Machine-learning estimates, not calculations

Fm3̄m Cs₂SnCl₆(100) on a Pna2₁ ZnSiN₂(010) substrate; ML-r2SCAN+rVV10; work of separation W_sep 0.29 J/m^2
P-1 Mg2V2O7(001) on Fm-3m Na2S(111); ML-r2SCAN+rVV10; work of separation W_sep 0.5 J/m^2
Cmcm Y3Ge4(001) on C2/c LaNbO4(010); ML-r2SCAN+rVV10 (remark: this method failed a lab check: work of separation); work of separation W_sep 1.39 J/m^2
Cmcm La₃TaO₇(100) on a P4/nmm NdSF(001) substrate; ML-r2SCAN+rVV10; work of separation W_sep 0.73 J/m^2
Fm3̄m Al(110) on a Pm3̄m PrHg(111) substrate; ML-r2SCAN+rVV10; work of separation W_sep 2.09 J/m^2
Pm3̄m SrMg(110) on a P4/nmm PrOBr(001) substrate; ML-r2SCAN+rVV10 (remark: this method failed a lab check: work of separation); work of separation W_sep 0.33 J/m^2
Fm3̄m Cs₂SnCl₆(111) on a R3̄m Bi₂GeTe₄(0001) substrate; ML-r2SCAN+rVV10; work of separation W_sep 0.21 J/m^2
P4/nmm LaCuOS(102) on I-42d ZnGeAs2(110); ML-r2SCAN+rVV10; work of separation W_sep 0.96 J/m^2
Fm3̄m Au(111) on a Fm3̄m Xe(100) substrate; ML-r2SCAN+rVV10 (remark: this method failed a lab check: work of separation); work of separation W_sep 0.27 J/m^2
R3̄m Y₂C(0001) on a Fm3̄m PtIn₂(110) substrate; ML-r2SCAN+rVV10; work of separation W_sep 2.52 J/m^2
Pnma BaI₂(001) on a P3̄m1 BaMg₂P₂(0001) substrate; ML-r2SCAN+rVV10; work of separation W_sep 0.39 J/m^2
F4̄3m CdSe(111)A on a R3̄m Sb₂Te₃(0001) substrate; ML-r2SCAN+rVV10; work of separation W_sep 0.3 J/m^2
Cmcm HfSi₂(010) on a F4̄3m AlAs(100) substrate; ML-r2SCAN+rVV10 (remark: this method failed a lab check: work of separation); work of separation W_sep 2.34 J/m^2
Cmcm ZrSi2(021) on P21/m HfSe3(001); ML-r2SCAN+rVV10 (remark: this method failed a lab check: work of separation); work of separation W_sep 0.78 J/m^2
Fm3̄m Au(100) on a R3̄m CuAlO₂(011̄2) substrate; ML-r2SCAN+rVV10 (remark: this method failed a lab check: work of separation); work of separation W_sep 1.05 J/m^2
Pm3̄m LaCd(111) on a Fm3̄m LiF(100) substrate; ML-r2SCAN+rVV10 (remark: this method failed a lab check: work of separation); work of separation W_sep 0.44 J/m^2
Cmcm VB(001) on P63/mmc WSe2(0001); ML-r2SCAN+rVV10 (remark: this method failed a lab check: work of separation); work of separation W_sep 0.97 J/m^2
Al₃Sc(111)/fluorite-structured CoSi₂(110) interface; ML-r2SCAN+rVV10 (remark: this method has passed no lab check, and failed one on pairs that react); work of separation W_sep 2.78 J/m^2
Pnma SrZnO2(100) on P-3m1 TiS2(0001); ML-r2SCAN+rVV10; work of separation W_sep 0.42 J/m^2
I4̄2m Cu₂HgSiTe₄(110) on a P3̄m1 Ge₂As₂Te₅(0001) substrate; ML-r2SCAN+rVV10; work of separation W_sep 0.33 J/m^2
Fm3̄m LiCl(100) on a C2/m In₂Ge₂O₇(010) substrate; ML-r2SCAN+rVV10; work of separation W_sep 1.01 J/m^2
I4/mcm TiSb₂(110) on a Pna2₁ BeSiN₂(010) substrate; ML-r2SCAN+rVV10 (remark: this method failed a lab check: work of separation); work of separation W_sep 1.35 J/m^2
Li(110)/β-NaFeO2-structured MgSiN₂(100) interface; ML-r2SCAN+rVV10 (remark: this method failed its lab check); work of separation W_sep 1.7 J/m^2
Pm3̄m ErMg(100) on a C2/m TaSb₂(001) substrate; ML-r2SCAN+rVV10; work of separation W_sep 3.07 J/m^2